Estimates, from a fitted model

Columns: ML-estimated fundamental gap [eV]; ML-estimated energy of formation [eV atom⁻¹]; ML-estimated mean atomic volume [Å³]
Zn₄.₈GaSn₀.₂O₇: 3.09, -1.90, 11.67
Hg₂Os₂O₆.₈Ge₀.₂: 0.56, -0.98, 12.83
ZrZnN2: 2.52, -1.17, 12.35
Lu₀.₂₅La₀.₇₅SPO₆: 7.31, -2.65, 13.36
RbLiBr₁.₉₅Cl₀.₀₅: 6.68, -1.94, 31.4
Zn₀.₉₈₆Te₀.₇₅₅Er₀.₁₅₅₄Ho₀.₁₀₃₆: 0.90, -0.70, 25.2
P6₃mc CdNa₆Te₄: 2.48, -0.96, 31.4
KSbSi: 0.96, -0.30, 30.9
O₁₁P₂SrTa₂: 4.05, -2.96, 13.82
CaO₆PdTe: 2.06, -1.55, 12.79
Ba₃Er₂Nb₄S₁₆: 1.63, -1.67, 23.5
Ca₀.₉₈Sr₀.₀₂O: 6.87, -3.29, 13.98
Fe₂HgO₄: 1.73, -1.34, 12.11
F4̄3m Al₇As₄P₃: 2.13, -0.71, 21.7
BaGdAgS3: 2.54, -1.87, 24.5
Zn₀.₉₉Mo₀.₀₁S: 3.63, -1.05, 19.84
Co₅MnO₁₇S₄: 3.79, -1.57, 11.77
Sb₀.₅Hf₀.₁₄N₀.₈₆O₁.₅: 3.47, -1.16, 14.32
YCu3Te2.85S0.15: 0.41, -0.68, 22.9
F4̄3m Cd₀.₉₉Ag₀.₀₁S: 2.41, -0.76, 24.9
BaLaNa₀.₁Ag₀.₉Te₃: 1.66, -1.49, 33.7
HfLi₂O₆W: 3.89, -2.78, 10.67
Eu₂GaSe₄: 1.59, -1.66, 27.0
Ba1.764H2.529I0.95Br0.05: 3.06, -1.11, 24.2